Estimates from a network trained on simulations for materials that may not exist.

According to ML-r2SCAN, BaSe₂ in P3₁21 has a volumetric mass density of 4.78 g/cc.